Properties predicted by machine learning for real and hypothetical materials (not first-principles results).

ML-r²SCAN run on (011̄2)-oriented LuAl(BO₃)₂ surface (space group R3̄, #148) finished: DFT-r2SCAN adsorption energy of atomic hydrogen = 1.45 eV
ML-r²SCAN run on (111)-oriented L12 PuPt₃ surface finished: DFT-r2SCAN adsorption energy of atomic carbon = 2.74 eV
ML-RPBE run on (0001)-oriented Pd₃In₂Bi₂ surface (space group R3̄m, #166) finished: ΔE_ads(CO) at the RPBE level = -0.23 eV
ML-RPBE run on Ba4Ni2Mo5As4W2 (space group Cm), (100) surface finished: RPBE-calculated oxygen adsorption energy ΔE_O* = -1.22 eV
an ML model of the study of adsorption in HSE06 (starting from r²SCAN+rVV10's structures) run on BaIrB (space group P-3m1), (10-13) surface finished: DFT-HSE06 adsorption energy of atomic hydrogen = -0.80 eV
ML-r²SCAN run on (100)-oriented MgPd₂Zn₂ surface (space group Pmmn, #59) finished: energy of adsorption of NH₃ (r²SCAN meta-GGA) = -0.79 eV
an ML model of the study of adsorption in HSE06 (starting from r²SCAN's structures) run on (202̄1)-oriented TaTh₂ surface (space group P6₄22, #181) finished: DFT-HSE06 adsorption energy of atomic hydrogen = -1.00 eV
an ML model of the study of adsorption in HSE06+D4 (starting from r²SCAN's structures) run on GdAgIn2 (space group Cmcm), (010) surface finished: ΔE_ads(OH) at the HSE06-D4 level = -1.25 eV
ML-r²SCAN run on (311)-oriented TaFe₂ surface (space group Fd3̄m, #227) finished: DFT-r2SCAN adsorption energy of atomic hydrogen = -0.96 eV
ML-RPBE run on (201)-oriented VSb surface (space group P4/nmm, #129) finished: RPBE-calculated oxygen adsorption energy ΔE_O* = -0.95 eV
ML-RPBE run on MgScTa2N4 (space group P-3m1), (10-10) surface finished: RPBE-calculated hydrogen adsorption energy ΔE_H* = -0.83 eV
ML-RPBE run on CaPd2Sb2 (space group I4/mmm), (001) surface finished: RPBE-calculated oxygen adsorption energy ΔE_O* = -0.40 eV